{"compound": "InAlP2 (110) with a scandium arsenide overlayer", "method": "ML-r2SCAN meta-GGA", "interfacial energy γ [J m⁻²]": 0.5}
{"compound": "non-crystalline Y0.46B0.27Sr0.27O1.365", "method": "ML-r2SCAN+rVV10", "remark": "a learned potential made the glass", "density [g/cc]": 4.4}
{"compound": "Sr2Rh3Zn", "space_group": "R-3m", "system": "neutral Rh vacancy, Rh-rich", "method": "ML-r2SCAN meta-GGA", "formation energy [eV]": 1.2}
{"compound": "Zr(0001) on LiAlO2(100) (γ-LiAlO2 structure)", "method": "ML-r2SCAN+rVV10 with HSE06 band edges", "Schottky barrier Φ_n [eV]": 1.7}
{"compound": "strontium (001) deposited on vanadium carbide (110) (rock salt type)", "method": "ML-r2SCAN+rVV10", "remark": "this method failed a lab check", "W_sep [J m⁻²]": 2.4}
{"compound": "non-crystalline Nb63Sb16Se21", "method": "ML-r2SCAN with HSE06's shift", "remark": "a learned potential made the glass; this method failed a lab check", "estimated E_Tauc [eV]": 2.4}
{"compound": "rhombohedral ZnSnTi2O6", "space_group": "R3", "system": "absolute temperature 300 K", "method": "ML-r2SCAN+U", "lattice contribution to thermal conductivity in the isotopically pure limit [W/mK]": 2.6}
{"compound": "monoclinic Pd2PtP4S2", "space_group": "P21/c", "method": "ML-r2SCAN+rVV10", "shear modulus μ [GPa]": 38}
{"compound": "non-crystalline Y0.9Sc0.1O1.5", "method": "ML-r2SCAN+rVV10", "remark": "a learned potential made the glass", "density [g/cc]": 5.0}
{"compound": "tetragonal CoSiPt4W3(301) slab", "space_group": "P4/mbm", "method": "ML-r2SCAN meta-GGA", "specific surface energy [J m⁻²]": 2.3}
{"compound": "non-crystalline P12S19Si9Te60", "method": "ML-r2SCAN meta-GGA", "remark": "a learned potential made the glass", "static dielectric constant": 22}
{"compound": "tetragonal Y4HfN5", "space_group": "I4", "method": "ML-r2SCAN meta-GGA", "unscreened plasma frequency [eV]": 4.1}
{"compound": "P63mc GaN(11-20) on C2/m Lu2Si2O7(110)", "method": "ML-r2SCAN+rVV10", "remark": "this method failed a lab check", "W_sep [J m⁻²]": 1.3}
{"compound": "a-SiO2/(Ho,Ti)O_x/a-HfO2 (Ho:Ti = 75:25 in the interlayer)", "method": "ML-r2SCAN meta-GGA", "remark": "a learned potential made the glass; this method failed a lab check; the HfO2 is largely crystalline", "threshold voltage shift [V]": -0.25}
{"compound": "P42/mnm TaO2(100) on P4/nmm CaHBr(001)", "method": "ML-r2SCAN+rVV10", "remark": "this method failed a lab check", "W_sep [J m⁻²]": 0.2}
{"compound": "rhombohedral Y3CrO6(0001) slab", "space_group": "R-3", "method": "ML-r2SCAN meta-GGA", "valence band maximum below the vacuum level [eV]": 3.9}